# Predictions of a model fitted to DFT for known or invented materials (not calculations)

Ta and V on each other's sites in VTaSi (space group Pnma) (charge: 0) was studied in ML-DFT-r2SCAN, where its ΔE for site exchange of a nearby atom pair equals 0.66 eV.
Within ML-DFT-r2SCAN, the Se–Ga exchange defect in Ga1 Se2 (space group P6/mmm, hexagonal) (charge: 0) is found to have a ΔE for site exchange of a nearby atom pair of 1.67 eV.
The Te–Pt exchange defect in Bi1 Pt1 Te1 (space group Pmn21, orthorhombic) (charge: 0) was studied in ML-DFT-r2SCAN, where its ΔE for site exchange of a nearby atom pair equals 2.04 eV.
The Ra–Sr exchange defect in Mg1 O8 Ra1 Si2 Sr2 (space group P-3m1, trigonal) (charge: 0) was studied in ML-DFT-r2SCAN, where its ΔE for site exchange of a nearby atom pair equals 0.67 eV.
Within ML-DFT-r2SCAN, Co and Ge on each other's sites in Sc4MnCo3Ge4 (space group I-43m) (charge: 0) is found to have a ΔE for site exchange of a nearby atom pair of 1.72 eV.
Within ML-DFT-r2SCAN, the Fe–Cu exchange defect in Cu1 Fe1 Rh2 (space group P4/mmm, tetragonal) (charge: 0) is found to have a ΔE for site exchange of a nearby atom pair of 0.23 eV.
Within ML-DFT-r2SCAN, the In–La exchange defect in Co1 In1 La1 (space group P-62m, hexagonal) (charge: 0) is found to have a ΔE for site exchange of a nearby atom pair of 1.32 eV.
C and Zr on each other's sites in UZrC2 (space group R-3m) (charge: 0) was studied in ML-DFT-r2SCAN, where its ΔE for site exchange of a nearby atom pair equals 11.30 eV.
Within ML-DFT-r2SCAN, Mn and Sn on each other's sites in CaMnSn (space group Pnma) (charge: 0) is found to have a ΔE for site exchange of a nearby atom pair of 2.21 eV.
The Se–Cu exchange defect in Cu1 S2 Se1 Sn1 Y1 (space group Cmcm, orthorhombic) (charge: 0) was studied in ML-r²SCAN+rVV10, where its ΔE for site exchange of a nearby atom pair equals 3.13 eV.
Within ML-DFT-r2SCAN, the Cr–Si exchange defect in Cr1 Nb1 Si2 (space group Immm, orthorhombic) (charge: 0) is found to have a ΔE for site exchange of a nearby atom pair of 2.04 eV.
Within ML-r²SCAN+rVV10, the Mn–Mg exchange defect in Mg1 Mn1 Se2 (space group R-3m, rhombohedral) (charge: 0) is found to have a ΔE for site exchange of a nearby atom pair of 0.48 eV.
Within ML-DFT-r2SCAN, the Ni–Pd exchange defect in Ni2 Pd2 Zn3 (space group R-3m, rhombohedral) (charge: 0) is found to have a ΔE for site exchange of a nearby atom pair of -0.01 eV.
Within ML-DFT-r2SCAN, the La–Sb exchange defect in La1 O4 Sb1 (space group P21/c, monoclinic) (charge: 0) is found to have a ΔE for site exchange of a nearby atom pair of 3.26 eV.
Within ML-r²SCAN+rVV10, S and Sb on each other's sites in Bi3SbS6 (space group Pm) (charge: 0) is found to have a ΔE for site exchange of a nearby atom pair of 2.28 eV.
The Sr–Be exchange defect in Be1 Sn1 Sr1 (space group P4/nmm, tetragonal) (charge: 0) was studied in ML-DFT-r2SCAN, where its ΔE for site exchange of a nearby atom pair equals 4.01 eV.
Within ML-DFT-r2SCAN, the Sr–Sc exchange defect in O10 Sc2 Si3 Sr1 (space group P21/m, monoclinic) (charge: 0) is found to have a ΔE for site exchange of a nearby atom pair of 2.46 eV.
Within ML-DFT-r2SCAN, the B–Ti exchange defect in B4 C4 Ti7 (space group Immm, orthorhombic) (charge: 0) is found to have a ΔE for site exchange of a nearby atom pair of 8.99 eV.
The vanadium–nickel anti-site defect pair in Ni6 V7 (space group R-3m, rhombohedral) (charge: 0) was studied in ML-DFT-r2SCAN, where its ΔE for site exchange of a nearby atom pair equals 0.40 eV.
Within ML-DFT-r2SCAN, the Ag–Mg exchange defect in Ag1 Ba2 Ca13 Mg2 (space group P4/mmm, tetragonal) (charge: 0) is found to have a ΔE for site exchange of a nearby atom pair of -0.14 eV.
The Y–Zn exchange defect in Ca2 Y9 Zn3 (space group C222, orthorhombic) (charge: 0) was studied in ML-DFT-r2SCAN, where its ΔE for site exchange of a nearby atom pair equals 1.45 eV.
The Rh–S exchange defect in Pt1 Rh5 S8 (space group F-43m, cubic) (charge: 0) was studied in ML-r²SCAN+rVV10, where its ΔE for site exchange of a nearby atom pair equals 2.93 eV.
The B–Si exchange defect in B3 Sc2 Se3 Si3 V4 (space group P-6m2, hexagonal) (charge: 0) was studied in ML-DFT-r2SCAN, where its ΔE for site exchange of a nearby atom pair equals 2.42 eV.
Within ML-DFT-r2SCAN, Ti and Te on each other's sites in Ti4Te5S (space group C2/m) (charge: 0) is found to have a ΔE for site exchange of a nearby atom pair of 4.31 eV.